According to ML-r²SCAN, the (111) surface of Ga3Te2S (space group C2/m) has an IP of 5.39 eV.

According to ML-r²SCAN, the FrScO₂ (010) surface (space group Cmce, #64) has an IP of 3.82 eV.